Surrogate-model predictions for materials that may not exist.

According to ML-r2SCAN+rVV10, TbSc3Al3Br9Cl12 (P3112) has a compression modulus of 10.9 GPa. According to ML-r2SCAN+rVV10 with HSE06 band edges, hexagonal SrAgP(0001) on top of tetragonal InGaP2(100) [zincblende (110)] has a hole barrier from the film into the substrate of 1.13 eV. According to ML-r2SCAN+rVV10, monolayer BiOI on Cd(10-10) has a rigid work of separation of 0.30 J/m^2. According to ML-HSE06 hybrid DFT, a monoclinic Ba2CaTeO6(201) slab (C2/m, No. 12) (from the bulk band edges) has an IP of 4.51 eV. According to ML-r2SCAN meta-GGA, an orthorhombic C4H3KO4(211) slab (Pbcm, No. 57) (from the bulk band edges) has an IP of 6.06 eV. According to ML-r2SCAN with HSE06 band edges, the strontium vacancy in cubic Sr3Al2Si3O12 (Ia-3d, No. 230) (in the growth that favours it most) (remark: further charges may be stable) has a formation energy with the Fermi level at midgap of 0.40 eV. At the ML-r2SCAN meta-GGA level, Zr in the Ir matrix (T = 500 K) shows a Gibbs energy of GB segregation of -0.79 eV. According to ML-r2SCAN+rVV10, Fm-3m SrF2(111) on P63/mmc Nb4AlC3(0001) (remark: this method failed a lab check) has an interfacial work of separation of 1.06 J/m^2. At the ML-r2SCAN with HSE06 band edges level, a MgAu contact on AlGaN2(0001) (remark: this method failed a lab check) shows an n-type SBH of 1.95 eV. According to ML-rev-vdW-DF2, tetragonal NbMoTe4 (P-4, No. 81) has a formation enthalpy of -0.31 eV atom⁻¹. At the ML-r2SCAN+rVV10 level, a monoclinic Cu2CdGeSe2S2(001) slab (C2, No. 5) shows a γ_surf of 0.53 J/m^2. At the ML-r2SCAN+U level, rhombohedral Cu4Ti3O8 (R-3m, No. 166) shows a CBM effective mass of 1.91 m_e. According to ML-HSE06 hybrid DFT, triclinic Na3LiNb4(AsO4)8 (P1, No. 1) has a predicted bandgap of 4.54 eV. According to ML-r2SCAN meta-GGA, orthorhombic CaNi3Mo4O16 (Cmcm, No. 63) has a total (electronic + ionic) dielectric constant of 8.1. According to ML-r2SCAN+rVV10, ZrSnO3 (P-31m) has a mh* of 0.65 m_e. According to ML-r2SCAN+rVV10 with HSE06 band edges, O on As's site in Al2SbAs (I-42d) (in the growth that favours it most) (remark: further charges may be stable) has a formation energy with the Fermi level at midgap of 2.85 eV. At the ML-r2SCAN with HSE06 band edges level, a magnesium-on-fluorine antisite defect in cubic TlMgF3 (Fd-3m, No. 227) (in the growth that favours it most) (remark: further charges may be stable) shows a formation energy with the Fermi level at midgap of 4.43 eV. According to ML-r2SCAN+rVV10, the Mo(110)/MgB-terminated MgB2(10−14) interface (remark: this method failed a lab check) has an interfacial work of separation of 3.50 J/m^2. According to ML-r2SCAN meta-GGA, Sc2Ca3P4 (P21/c) (remark: without LO-TO splitting) has a maximum zone-center phonon frequency (no LO-TO splitting) of 372 cm^-1. According to ML-QSGW, tetragonal Y5ZrNbO12 (P4/mmm, No. 123) has a predicted bandgap of 5.47 eV. According to ML-HSE06 hybrid DFT, a monoclinic Li2TlCa4InO8(10-1) slab (P2, No. 3) (from the bulk band edges) has an IP of 5.52 eV. At the ML-r2SCAN with HSE06 band edges level, MoNi3 on H-terminated diamond(001) (remark: this method failed a lab check) shows an n-type SBH of 4.86 eV. According to ML-r2SCAN meta-GGA, a VZn3 contact on SiGe(110) has an interface energy of 0.93 J/m^2. According to ML-r2SCAN+rVV10, amorphous Ti86Pb8Nb6 oxide (remark: a learned potential made the glass) has a mass per unit volume of 4.48 g/cm3.